Calculated results with some random noise added

Compound; Symmetry; Case; Theory; Remark; Result
diamond cubic elemental silicon; No. 227; substitutional sulfur dopant next to a substitutional gallium dopant; approximate HSE06; -; pair binding energy for (Ga_Si-S_Si)^{•} from Ga_Si′ + S_Si^{••} (energy cost of separating the pair) 1.6 eV
beta-gallium sesquioxide; -; indium atom occupying a gallium lattice site next to a chlorine atom occupying an oxygen lattice site; approximate HSE06; -; pair binding energy for neutral defects (energy cost of separating the pair) -0.28 eV
beta-carborundum; -; aluminum atom occupying a silicon lattice site next to an aluminum atom occupying a silicon lattice site; approximate HSE06; Al_Si(0) may not be converged; pair binding energy for (Al_Si-Al_Si)^{×} from Al_Si^{×} + Al_Si^{×} (energy cost of separating the pair) -0.38 eV
cubic scandium sesquioxide; No. 206; scandium monovacancy next to an oxygen monovacancy; approximate HSE06; -; pair binding energy for neutral defects (energy cost of separating the pair) 6.25 eV
zincblende gallium monoarsenide; -; tellurium atom occupying an arsenic lattice site next to a tellurium atom occupying an arsenic lattice site; approximate HSE06; -; pair binding energy for (Te_As-Te_As)^{••} from Te_As^{•} + Te_As^{•} (energy cost of separating the pair) -0.5 eV
alpha-quartz silicon(IV) oxide; -; hydrogen interstitial next to a gallium atom occupying a silicon lattice site; approximate HSE06; -; pair binding energy for (Ga_Si-H_i)^{×} from Ga_Si′ + H_i^{•} (energy cost of separating the pair) 2.03 eV
α-aluminum(III) oxide; -; germanium atom occupying an aluminum lattice site next to a calcium atom occupying an aluminum lattice site; approximate HSE06; -; pair binding energy for (Ca_Al-Ge_Al)^{×} from Ca_Al′ + Ge_Al^{•} (energy cost of separating the pair) 0.66 eV
monoclinic HfO2; P21/c; S on O's site next to S on O's site; approximate HSE06; "S_O–S_O(+6) may not be converged; the host may rearrange around S_O–S_O(+6); a level of S_O–S_O may be missing"; pair binding energy for (S_O-S_O)^{••••••} from S_O^{••} + S_O^{••••} (energy cost of separating the pair) -0.42 eV
wurtzite AlN; P63mc; Be on Al's site next to Zn on Al's site; approximate HSE06; -; pair binding energy for p-type limit, EF = Ev (energy cost of separating the pair) 0.15 eV